{"formula": "OsCo", "sg": "P-6m2", "case": "(0001) surface", "xc": "ML-RPBE", "adsorption energy of CO by RPBE [eV]": -1.70}
{"formula": "tetragonal LaOF(100)/rhombohedral Ba2PCl(0001) heterostructure", "xc": "ML-r2SCAN+rVV10 with HSE06 band edges", "valence offset (film less substrate) [eV]": -2.81}
{"formula": "Ba5BSn3", "sg": "P63/mcm", "case": "single B ↔ Sn site swap, charge: 0", "xc": "ML-r²SCAN", "energy to exchange two nearby atoms [eV]": 2.99}
{"formula": "Tm2O2Se", "sg": "P-3m1", "xc": "ML-r²SCAN", "formation energy [eV/atom]": -3.47}
{"formula": "face-centered cubic Rh(110) deposited on tetragonal ZnGeP2(110)", "xc": "ML-r2SCAN+rVV10", "remark": "this method failed a lab check", "work of separation [J/m²]": 3.76}
{"formula": "ZnPd2Sc4", "sg": "R-3m", "xc": "ML-r²SCAN", "plasma frequency [eV]": 3.16}
{"formula": "TiTa2Zr6Y3B4 (010)", "sg": "P1", "xc": "ML-r²SCAN", "adsorption energy of NH3 by r2SCAN [eV]": -1.26}
{"formula": "CrZn2F6", "sg": "P42/mnm", "xc": "ML-r2SCAN+U", "electron effective mass [m_e]": 0.53}